Estimated by a model fitted to DFT

ZnO, K-Li pair (K$_\text{i}$–Li$_\text{Zn}$) | estimated HSE06 hybrid DFT | binding energy E$_{b}$ ((Li$_\text{Zn}$-K$_\text{i}$)$^{0}$ formed from Li$_\text{Zn}^{-1}$ + K$_\text{i}^{+1}$, isolated defects minus complex): 0.85 eV
Si, Na-Se pair (Na$_\text{i}$–Se$_\text{Si}$) | ML-predicted HSE06 hybrid DFT | binding energy E$_{b}$ ((Se$_\text{Si}$-Na$_\text{i}$)$^{+1}$ formed from Se$_\text{Si}^{0}$ + Na$_\text{i}^{+1}$, isolated defects minus complex): 0.48 eV
HfZrO$_{4}$ (space group No. 7), H-Na pair (H$_\text{i}$–Na$_\text{Hf}$), modeled as an ordered alloy | estimated HSE06 hybrid DFT | binding energy E$_{b}$ (Fermi level in the middle of the gap, isolated defects minus complex): 1.05 eV
zinc blende BN, Y-Cd pair (YB–CdB) | estimated HSE06 hybrid DFT | binding energy E$_{b}$ ((Cd$_\text{B}$-Y$_\text{B}$)$^{+2}$ formed from Cd$_\text{B}^{+1}$ + Y$_\text{B}^{+1}$, isolated defects minus complex): 0.81 eV